Th₃Sc₂Fe₂O₁₂ in R3c, at T = 300 K; ML-r²SCAN; isochoric heat capacity per unit volume 2.7 MJ/(m³ K)
Y₂SnS₅ in Pm, at T = 300 K; ML-r²SCAN; isochoric heat capacity per unit volume 1.7 MJ/(m³ K)
InTe6Br3 in R-3c, at 300 K; ML-r2SCAN+rVV10; isochoric heat capacity per unit volume 1.2 MJ/(m³ K)
Cu₂SiTeO₂ in Imm2, at T = 300 K; ML-r²SCAN; isochoric heat capacity per unit volume 2.1 MJ/(m³ K)
Ca₉Hf₇Cu₂O₂₄ in R3̄m, at T = 300 K; ML-r²SCAN; isochoric heat capacity per unit volume 2.4 MJ/(m³ K)
Mn₂SiPdSeS₄ in C2/m, at T = 300 K; ML-r2SCAN+rVV10; isochoric heat capacity per unit volume 1.8 MJ/(m³ K)
RbAlTe2 in I4/mcm, at 300 K; ML-r²SCAN; isochoric heat capacity per unit volume 1.1 MJ/(m³ K)
Hg₄OF₆ in P4₂/nmc, at T = 300 K; ML-r²SCAN; isochoric heat capacity per unit volume 2.5 MJ/(m³ K)
CuCd2AlTe4 in I-42m, at 300 K; ML-r2SCAN+rVV10; isochoric heat capacity per unit volume 1.3 MJ/(m³ K)
Na₄Cd₂Ge₃O₁₀ in C2/c, at T = 300 K; ML-r²SCAN; isochoric heat capacity per unit volume 2.4 MJ/(m³ K)
Ag2AlWTe4 in I-42m, at 300 K; ML-r2SCAN+rVV10; isochoric heat capacity per unit volume 1.3 MJ/(m³ K)
In₂TeS₂ in I4₁md, at T = 300 K; ML-r2SCAN+rVV10; isochoric heat capacity per unit volume 1.2 MJ/(m³ K)
CdZnS2 in I-42d, at 300 K; ML-r²SCAN; isochoric heat capacity per unit volume 1.7 MJ/(m³ K)
BS₂ in P1̄, at T = 300 K; ML-r2SCAN+rVV10; isochoric heat capacity per unit volume 1.4 MJ/(m³ K)
Y₃FeO₆ in Cmc2₁, at T = 300 K; ML-r²SCAN; isochoric heat capacity per unit volume 2.5 MJ/(m³ K)
Cd₂OI₂ in Ibam, at T = 300 K; ML-r2SCAN+rVV10; isochoric heat capacity per unit volume 1.3 MJ/(m³ K)
La₂Sc₃PS₁₀ in P4̄m2, at T = 300 K; ML-r2SCAN+rVV10; isochoric heat capacity per unit volume 1.7 MJ/(m³ K)
Hf2PuN4 in Cmcm, at 300 K; ML-r²SCAN; isochoric heat capacity per unit volume 2.6 MJ/(m³ K)
GaO in C2/m, at T = 300 K; ML-r2SCAN+rVV10; isochoric heat capacity per unit volume 2.5 MJ/(m³ K)
RbY5Se8 in C2/m, at 300 K; ML-r2SCAN+rVV10; isochoric heat capacity per unit volume 1.3 MJ/(m³ K)
PdInF₆ in P1̄, at T = 300 K; ML-r²SCAN; isochoric heat capacity per unit volume 2.6 MJ/(m³ K)
Ca₃ScP₃ in Cmcm, at T = 300 K; ML-r²SCAN; isochoric heat capacity per unit volume 1.5 MJ/(m³ K)
ZnAlON in Pca2₁, at T = 300 K; ML-r²SCAN; isochoric heat capacity per unit volume 2.6 MJ/(m³ K)
ZnScCoO₄ in Imma, at T = 300 K; ML-r²SCAN; isochoric heat capacity per unit volume 2.9 MJ/(m³ K)